Surrogate-model predictions for materials that may not exist.

When amorphous Al38Ni35B27 is calculated with ML-r2SCAN (remark: a learned potential made the glass), the density is 5.16 g/cm³. When amorphous (HfO2)0.765(ZrO2)0.214(P2O5)0.02 is calculated with ML-r2SCAN+rVV10 (remark: a learned potential made the glass), the density is 8.35 g/cm³. We ran ML-r2SCAN+rVV10 on amorphous Al56Ba44 oxynitride with 7% N (remark: a learned potential made the glass) and found that its density is 4.34 g/cm³. When amorphous (ZrO2)0.795(Nb2O5)0.139(Al2O3)0.066 is calculated with ML-r2SCAN+rVV10 (remark: a learned potential made the glass), the density is 5.14 g/cm³. When amorphous (HfO2)0.59(WO3)0.41 is calculated with ML-r2SCAN+rVV10 (remark: a learned potential made the glass), the density is 7.38 g/cm³. We ran ML-r2SCAN+rVV10 on amorphous (Ga2O3)0.53(Ta2O5)0.47 (remark: a learned potential made the glass) and found that its density is 6.45 g/cm³. When amorphous Ge32Te16Se52 (at.%) is calculated with ML-r2SCAN+rVV10 (remark: a learned potential made the glass), the density is 4.51 g/cm³. We ran ML-r2SCAN+rVV10 on amorphous (Al2O3)0.82(P2O5)0.11(Ta2O5)0.07 (remark: a learned potential made the glass) and found that its density is 3.55 g/cm³. When amorphous (CaO)0.61(SiO2)0.35(MgO)0.04 is calculated with ML-r2SCAN+rVV10 (remark: a learned potential made the glass), the density is 2.91 g/cm³. When amorphous Si0.66Al0.29Ti0.05O0.689N0.777 is calculated with ML-r2SCAN+rVV10 (remark: a learned potential made the glass), the density is 2.97 g/cm³. We ran ML-r2SCAN+rVV10 on amorphous (ZnO)0.694(In2O3)0.156(SiO2)0.15 (remark: a learned potential made the glass) and found that its density is 5.54 g/cm³. When amorphous W63B21Nb7Ge9 is calculated with ML-r2SCAN (remark: a learned potential made the glass), the density is 15.44 g/cm³. When amorphous (SiO2)0.925(B2O3)0.048(Al2O3)0.027 is calculated with ML-r2SCAN+rVV10 (remark: a learned potential made the glass), the density is 2.19 g/cm³. When amorphous Si95Ti5 oxynitride with 65% N is calculated with ML-r2SCAN+rVV10 (remark: a learned potential made the glass), the density is 2.92 g/cm³. When amorphous (MgO)0.638(SiO2)0.298(B2O3)0.064 is calculated with ML-r2SCAN+rVV10 (remark: a learned potential made the glass), the density is 2.80 g/cm³. When amorphous Ni84Bi9P7 oxide is calculated with ML-r2SCAN+rVV10 (remark: a learned potential made the glass), the density is 5.97 g/cm³. We ran ML-r2SCAN+rVV10 on amorphous Y22Ti20Se58 (at.%) (remark: a learned potential made the glass) and found that its density is 4.91 g/cm³. When amorphous Ti0.52Zn0.48O0.808N0.475 is calculated with ML-r2SCAN+rVV10 (remark: a learned potential made the glass), the density is 4.72 g/cm³. When amorphous Fe58Cr15B27 (at.%) is calculated with ML-r2SCAN (remark: a learned potential made the glass), the density is 7.03 g/cm³. When amorphous Ti49Lu29In12Si10 oxide is calculated with ML-r2SCAN+rVV10 (remark: a learned potential made the glass), the density is 5.80 g/cm³. We ran ML-r2SCAN+rVV10 on amorphous Si0.96Ge0.04O0.494N1.004 (remark: a learned potential made the glass) and found that its density is 2.95 g/cm³. We ran ML-r2SCAN+rVV10 on amorphous (Ta2O5)0.83(ZrO2)0.113(Ga2O3)0.057 (remark: a learned potential made the glass) and found that its density is 7.27 g/cm³. We ran ML-r2SCAN+rVV10 on amorphous (SiO2)0.718(P2O5)0.192(Al2O3)0.09 (remark: a learned potential made the glass) and found that its density is 2.32 g/cm³. When amorphous Cu64Hf31Ga5 oxide is calculated with ML-r2SCAN+rVV10 (remark: a learned potential made the glass), the density is 7.30 g/cm³.